ML-r2SCAN gives hexagonal Ca₂V₃Si (calcium vanadium silicide) in P6₃/mmc, #194 a CIELAB lightness of 77. ML-r2SCAN predicts that tetragonal intermetallic PrCa₂Fe₂ in P4/mbm, #127 has a CIELAB lightness of 79. ML-r2SCAN gives monoclinic Ta₁₂Tc₃Ir₃PtW₉ in C2, #5 a CIELAB lightness of 81. ML-r2SCAN gives Y2Ga6Ag in C2/m a CIELAB lightness of 83. ML-r2SCAN predicts that monoclinic intermetallic CuAu₂Sn₄ in C2/m, #12 has a CIELAB lightness of 90. ML-r2SCAN predicts that tetragonal Ti₄Sn₂N (titanium tin nitride) in I4/mmm, #139 has a CIELAB lightness of 74. ML-r2SCAN gives tetragonal Zr₂TiCrB₂ (zirconium titanium chromium boride) in P4/mmm, #123 a CIELAB lightness of 76. ML-r2SCAN gives orthorhombic Te₃PtAl in Cmmm, #65 a CIELAB lightness of 71. ML-r2SCAN predicts that ScHf2Zr4Ti in P4/mmm has a CIELAB lightness of 78. ML-r2SCAN gives orthorhombic intermetallic CaMgLaGa₂ in Imm2, #44 a CIELAB lightness of 80. ML-r2SCAN+rVV10 predicts that Ti3TaSe8 in R-3m has a CIELAB lightness of 64. ML-r2SCAN gives orthorhombic Ca₆Mg₅FeCo₇Ag in Cmmm, #65 a CIELAB lightness of 80. ML-r2SCAN gives hexagonal intermetallic CoAgAu₂ in P-62m, #189 a CIELAB lightness of 85. ML-r2SCAN gives tetragonal intermetallic CaTaCu₂Al in I-4m2, #119 a CIELAB lightness of 79. ML-r2SCAN gives hexagonal intermetallic K₇TmTl₇Ni in P6₃mc, #186 a CIELAB lightness of 80. ML-r2SCAN predicts that orthorhombic intermetallic Mg₆IrCu₅ in Cmmm, #65 has a CIELAB lightness of 88. ML-r2SCAN gives tetragonal intermetallic Be₈AgCu₃ in P4/mmm, #123 a CIELAB lightness of 77. ML-r2SCAN predicts that tetragonal Sr₅P₂PdPt in I4/mmm, #139 has a CIELAB lightness of 66. ML-r2SCAN gives AgNb4Pd15 in P4/mmm a CIELAB lightness of 83. ML-r2SCAN predicts that tetragonal intermetallic VCo₅PtRh in P4/mmm, #123 has a CIELAB lightness of 84. ML-r2SCAN gives trigonal intermetallic Sn₃Ir₂PdPt₃ in P-3, #147 a CIELAB lightness of 79. ML-r2SCAN gives monoclinic intermetallic MgSc₂Cu₂Rh in Cm, #8 a CIELAB lightness of 77. ML-r2SCAN predicts that Fe2ZnGe in Fm-3m has a CIELAB lightness of 76. ML-r2SCAN predicts that rhombohedral intermetallic Zr₂Pd₃Sn₂ in R3m, #160 has a CIELAB lightness of 73. ML-r2SCAN gives hexagonal intermetallic ScNi₂ in P-62c, #190 a CIELAB lightness of 82. ML-r2SCAN gives SrMo4Zn in C2/m a CIELAB lightness of 80. ML-r2SCAN gives monoclinic La₃Pd₃Si (lanthanum palladium silicide) in C2/m, #12 a CIELAB lightness of 76. ML-r2SCAN predicts that Ti2Cu2In in P4/mbm has a CIELAB lightness of 79. ML-r2SCAN predicts that hexagonal SrSiO in P-6m2, #187 has a CIELAB lightness of 65. ML-r2SCAN gives orthorhombic intermetallic Cs₃Pd₇ in Cmmm, #65 a CIELAB lightness of 73. ML-r2SCAN predicts that orthorhombic intermetallic BaPdZn₂ in Cmcm, #63 has a CIELAB lightness of 81. ML-r2SCAN predicts that triclinic intermetallic W₅Cs₆ in P-1, #2 has a CIELAB lightness of 64.